ML-r²SCAN+rVV10 with HSE06 band edges predicts that Pm-3m SrTiO3(100) on I41/a BaMoO4(101) has a VBM of SrTiO3 relative to BaMoO4 of 1.50 eV. ML-r²SCAN on a learned potential's paths predicts that vacancy-mediated bromine self-diffusion in Y3Si2S8Br [C2/c, #15] (ion charge: -1, path: the easiest) has a migration energy of 1.63 eV. ML-r²SCAN+rVV10 gives KTlBr3 [P-3, #147] (remark: without LO-TO splitting) a highest-frequency Γ mode without LO–TO splitting of 192 cm^-1. ML-DFT-r2SCAN predicts that amorphous SiO2/HfO2 with an oxide layer of 75% Nb and 25% Ti (remark: a learned potential made the glass; this method failed a lab check; the HfO2 is largely crystalline) has a ΔVt of -0.198 V. ML-DFT-r2SCAN predicts that La24Hf3Mg3Ru2 [I4/mmm, #139] has an estimated band gap E_g of 0.00 eV. ML-r²SCAN with HSE06's shift gives Si0.91Ca0.05B0.04O1.93 glass (remark: a learned potential made the glass; this method failed a lab check) an estimated Tauc-plot optical bandgap of 7.55 eV. ML-DFT-r2SCAN gives Cs3NaSn4 [Cmcm, #63] an estimated band gap E_g of 1.03 eV. ML-DFT-r2SCAN gives Nb2NiC [P6_3/mmc, #194] a formation energy of -0.33 eV per atom. ML-r²SCAN+rVV10 with HSE06 band edges predicts that the CaF2(111) (fluorite type)/Pb(001) interface has a Φ_Bn of 3.69 eV. ML-r²SCAN+rVV10 predicts that Ga(010) on HfC(110) (rock salt structure) (remark: this method failed a lab check) has a separation work of 3.35 J m-2. ML-r²SCAN+rVV10 with HSE06 band edges gives orthorhombic InPO4(010) on a TiO2(100) (P4_2/mnm) substrate a VBM of InPO4 relative to TiO2 of -0.79 eV. ML-DFT-HSE06 gives a F_i center in BaCa2Y9Tl3F38 [P-1, #2] (remark: further charges may be stable) a trap level E_t − E_v (1+/0) of 0.75 eV. ML-DFT-r2SCAN gives Ti4VMoC3N3 [P6_3mc, #186] a bare plasma frequency ω_pl of 2.83 eV. ML-DFT-r2SCAN predicts that Si0.51Mg0.49OxNy glass (N/(N+O) = 0.6) (remark: a learned potential made the glass) has a low-frequency dielectric constant of 9.6. ML-GW (G0W0@r²SCAN) predicts that magnesium silicon arsenide (MgSiAs2) [I-42d, #122] has an estimated band gap E_g of 2.11 eV. ML-DFT-r2SCAN predicts that a dilute Re solute in Sn [I41/amd] has a heat of solution with respect to the pure elemental solute of 2.63 eV.